Crystal & Space group & Functional & Remark & Predicted band gap [eV] \\
\hline
Pu$_2$BiTl$_3$S$_6$ & C2/m, monoclinic & ML-HSE06 & - & 2.05 \\
CsSb$_5$ & Pmc2$_1$, orthorhombic & ML-HSE06 & - & 0.89 \\
In$_2$Cr$_3$ScKO$_{14}$ & R$\bar{3}$m, rhombohedral & ML-DD-r²SCANH & - & 5.21 \\
Y$_2$Pb$_2$AuRb$_2$Cs & P2$_1$/c, monoclinic & ML-G0W0 with spin-orbit coupling & - & 0.83 \\
ZnHoCsTe$_3$ & Cmcm, orthorhombic & ML-HSE06 & 4f levels left out & 2.09 \\
Sn$_3$B$_7$H$_{24}$SF$_{13}$ & Pma2, orthorhombic & ML-HSE06 & - & 5.80 \\
SnIn$_4$S$_7$ & Pc, monoclinic & ML-HSE06 & - & 2.60 \\
KRbTm2Se2Cl4O6 & P-1 & ML-HSE06 & 4f levels left out & 5.71 \\
orthorhombic AsRbS2 & Pnma, orthorhombic & ML-HSE06 & - & 2.62 \\
ZnBe2Se3 & P61 & ML-HSE06 & - & 3.78 \\
Rb3TaO4 & Pnma & ML-HSE06 & - & 5.14 \\
ZrMnS$_3$ & P2$_1$/m, monoclinic & ML-HSE06 & - & 1.28 \\